Approximate values from a learned model for real and hypothetical materials:

## ML Sb2Te3 supported on Td-WTe2
ML-r²SCAN+rVV10 with HSE06 band edges results
remark: this method failed a lab check
n-type SBH: 0.29 eV

## ML ZrSe3 supported on Ta2Se
ML-r²SCAN+rVV10 with HSE06 band edges results
remark: this method failed a lab check
n-type SBH: 0.44 eV

## ML HfSe2 supported on TaS2
ML-r²SCAN+rVV10 with HSE06 band edges results
remark: this method failed a lab check
n-type SBH: 1.14 eV

## ML WSi2N4 supported on Pb(110)
ML-r²SCAN+rVV10 with HSE06 band edges results
remark: this method failed a lab check
n-type SBH: 0.63 eV

## monolayer phosphorene on Co(0001)
ML-r²SCAN+rVV10 with HSE06 band edges results
remark: this method failed a lab check
n-type SBH: 0.57 eV

## ML ZrNCl supported on Ag(110)
ML-r²SCAN+rVV10 with HSE06 band edges results
remark: this method failed a lab check
n-type SBH: 0.08 eV

## monolayer WSSe (Se side down) on Tl(10-10)
ML-r²SCAN+rVV10 with HSE06 band edges results
remark: this method failed a lab check
n-type SBH: 0.59 eV

## monolayer Bi2Te3 on 1T-TaSe2
ML-r²SCAN+rVV10 with HSE06 band edges results
remark: this method failed a lab check
n-type SBH: -0.08 eV

## ML ZrSe2 supported on RhTe2
ML-r²SCAN+rVV10 with HSE06 band edges results
remark: this method failed a lab check
n-type SBH: 0.27 eV

## ML Bi2Te3 supported on TiN(100)
ML-r²SCAN+rVV10 with HSE06 band edges results
remark: this method failed a lab check
n-type SBH: -0.89 eV

## ML GaTe supported on NbC(100)
ML-r²SCAN+rVV10 with HSE06 band edges results
remark: this method failed a lab check
n-type SBH: 0.30 eV

## monolayer PtSe2 on AuIn2(111)
ML-r²SCAN+rVV10 with HSE06 band edges results
remark: this method failed a lab check
n-type SBH: 0.75 eV

## monolayer Sb2Te3 on TaSe2
ML-r²SCAN+rVV10 with HSE06 band edges results
remark: this method failed a lab check
n-type SBH: 0.56 eV

## ML MoSSe (S side down) supported on Pb(100)
ML-r²SCAN+rVV10 with HSE06 band edges results
remark: this method failed a lab check
n-type SBH: 0.27 eV

## ML PtS2 supported on Pd(111)
ML-r²SCAN+rVV10 with HSE06 band edges results
remark: this method failed a lab check
n-type SBH: 1.26 eV

## ML BiOBr supported on Sn(101)
ML-r²SCAN+rVV10 with HSE06 band edges results
remark: this method failed a lab check
n-type SBH: -0.35 eV

## monolayer HfS2 on Ni(100)
ML-r²SCAN+rVV10 with HSE06 band edges results
remark: this method failed a lab check
n-type SBH: 0.43 eV

## ML MoSSe (S side down) supported on IrTe2
ML-r²SCAN+rVV10 with HSE06 band edges results
remark: this method failed a lab check
n-type SBH: 0.57 eV

## ML SnO supported on Ti(0001)
ML-r²SCAN+rVV10 with HSE06 band edges results
remark: this method failed a lab check
n-type SBH: 1.63 eV

## ML BiOBr supported on Ti2CCl2
ML-r²SCAN+rVV10 with HSE06 band edges results
remark: this method failed a lab check
n-type SBH: -0.09 eV

## ML BiOI supported on V(110)
ML-r²SCAN+rVV10 with HSE06 band edges results
remark: this method failed a lab check
n-type SBH: -0.63 eV

## ML MoS2 supported on Zr(0001)
ML-r²SCAN+rVV10 with HSE06 band edges results
remark: this method failed a lab check
n-type SBH: 0.80 eV

## ML ZrS2 supported on ZrN(100)
ML-r²SCAN+rVV10 with HSE06 band edges results
remark: this method failed a lab check
n-type SBH: 0.29 eV

## monolayer GaSe on TiN(100)
ML-r²SCAN+rVV10 with HSE06 band edges results
remark: this method failed a lab check
n-type SBH: 0.26 eV

## ML HfS2 supported on Tl(10-10)
ML-r²SCAN+rVV10 with HSE06 band edges results
remark: this method failed a lab check
n-type SBH: 0.24 eV

## ML GaS supported on Ir(111)
ML-r²SCAN+rVV10 with HSE06 band edges results
remark: this method failed a lab check
n-type SBH: 0.92 eV

## ML h-BN supported on TiC(100)
ML-r²SCAN+rVV10 with HSE06 band edges results
remark: this method failed a lab check
n-type SBH: 3.08 eV

## ML WS2 supported on TiN(110)
ML-r²SCAN+rVV10 with HSE06 band edges results
remark: this method failed a lab check
n-type SBH: 0.32 eV

## ML ZrNCl supported on Nb(110)
ML-r²SCAN+rVV10 with HSE06 band edges results
remark: this method failed a lab check
n-type SBH: -0.15 eV

## monolayer GeS on As(01-12)
ML-r²SCAN+rVV10 with HSE06 band edges results
remark: this method failed a lab check
n-type SBH: 1.30 eV